Approximate values: calculated results with some random noise added.

Method: approximate r²SCAN; property: [0 0 1] migration barrier; structure: tin interstitial migration in Al$_2$O$_3$ (aluminum(III) oxide) (#12, θ-phase, net charge +4) (remark: r2SCAN's barrier changed by +0.51 eV from the smaller supercell to the larger, so it may not be converged in the cell's size; In r2SCAN a form with the displaced host atom further from the guest, or the host further rearranged, lies up to 0.4 eV below the lowest compact form; The r2SCAN search in 100 sites also met a path whose top is at only about 1.6 eV); value: about 2.10 eV.
Entry for the molybdenum–vacancy pair moving on the gold sublattice in Au (gold) (#225, fcc): approximate r²SCAN migration barrier for 3D percolation = 0.82 eV.
We consider the gold–vacancy pair moving on the tungsten sublattice in W (wolfram) (#229, bcc), for which the approximate r²SCAN migration barrier for 3D percolation is about 1.84 eV.
Method: approximate r²SCAN; property: [1 2 $\bar{1}$] migration barrier; structure: bromine interstitial migration in LiTaO$_3$ (lithium metatantalate) (#161, rhombohedral, singly positive); value: 0.98 eV.
With exchange and correlation described by approximate HSE06, the migration barrier for 3D percolation for the arsenic–vacancy pair moving on the carbon sublattice in C (carbon) (#227, diamond-cubic, singly negative) (remark: r2SCAN's barrier changed by -0.77 eV from the smaller supercell to the larger, so it may not be converged in the cell's size) is 8.63 eV.
At the approximate HSE06 level, the migration barrier for 3D percolation for chlorine interstitial migration in SrTiO$_3$ (strontium titanium trioxide) (#140, tetragonal, singly positive) is about 1.7 eV.
For the migration energy in the (0 0 1) plane of sulfur interstitial migration in BN (boron nitride) (#194, hexagonal, net charge 0), approximate r²SCAN yields 0.3 eV.
System: Al migration by the interstitial mechanism in ZnSe (F-43m, zinc-blende, charge +1); functional: approximate r²SCAN; migration barrier for 3D percolation: about 1.17 eV.
Density functional theory with approximate HSE06 puts the migration barrier for 3D percolation for the germanium–vacancy pair moving on the silicon sublattice in Si (elemental silicon) (#227, diamond-cubic, net charge 0) at 0.79 eV.
